Calculated results with some random noise added

| compound | space group | system | theory | remark | result |
|---|---|---|---|---|---|
| Si | Fd-3m | H_int, q = +1, diamond-cubic | approximate r2SCAN | - | migration barrier (in all three dimensions) 0.21 eV |
| θ-Al2O3 | - | interstitial Zr atoms in the +4 charge state | approximate HSE06 | r2SCAN's barrier changed by +0.51 eV from the smaller supercell to the larger, so it may not be converged in the cell's size; In r2SCAN a form with the displaced host atom further from the guest, or the host further rearranged, lies up to 0.3 eV below the lowest compact form | kinetic barrier to long-range diffusion (along [0 1 0]) 2.32 eV |
| TiO2 | I41/amd | Si(Ti) diffusing via V(Ti) [-4], anatase | approximate r2SCAN | - | migration barrier (along [1 0 0]) 2.35 eV |
| AlAs | F-43m | O_int in charge state 0, zinc-blende | approximate r2SCAN | The program warned of excitonic_instability at the lowest form or on the highest hop, so an electronic state may not be the lowest | migration barrier (in all three dimensions) 1.59 eV |
| wurtzite BeO | - | H interstitial, q = +1 | approximate r2SCAN | - | kinetic barrier to long-range diffusion (within the (0 0 1) plane) 0.57 eV |
| Cu2O | - | Ge_i(0), cuprite | approximate r2SCAN | The lowest form's or the saddle's largest moves, in the smaller cell and then in HSE06, add up to over 0.8 Å, so HSE06's value is less sure | migration barrier (in all three dimensions) 0.88 eV |
| InP | F-43m | +1 state of the Li interstitial, zinc-blende | approximate HSE06 | - | kinetic barrier to long-range diffusion (in all three dimensions) 0.54 eV |
| rhombohedral YOF | - | diffusing In interstitials carrying total charge +3 | approximate HSE06 | r2SCAN's barrier changed by +0.36 eV from the smaller supercell to the larger, so it may not be converged in the cell's size; In r2SCAN the search met a form with two or more host atoms on other elements' sites, 3.2 eV under the path's top; The lowest form's or the saddle's largest moves, in the smaller cell and then in HSE06, add up to over 0.8 Å, so HSE06's value is less sure | migration energy (within the (0 0 1) plane) 3.37 eV |
| MgO | Fm-3m | nickel migration by the interstitial mechanism, rock-salt, charge 0 | approximate r2SCAN | - | diffusion barrier (in all three dimensions) 1.11 eV |
| BN | - | O_int in charge state 0, hexagonal | approximate HSE06 | - | migration barrier (within the (0 0 1) plane) 0.83 eV |
| WSe2 | - | interstitial Ge atoms carrying total charge 0, bulk 2H, unpaired electrons: 2 | approximate r2SCAN | r2SCAN's barrier changed by -0.14 eV from the smaller supercell to the larger, so it may not be converged in the cell's size; If the spin changes on the way, to 0 unpaired electrons, the barrier in r2SCAN could be as low as 0.63 eV; If the spin changes on the way, to 0 unpaired electrons, the barrier in HSE06 could be as low as 0.56 eV | diffusion barrier (within the (0 0 1) plane) 0.55 eV |
| LiTaO3 | - | N on O moving with a neighbouring V_O with charge +1, rhombohedral | approximate HSE06 | - | activation energy for migration (within the (0 0 1) plane) 1.76 eV |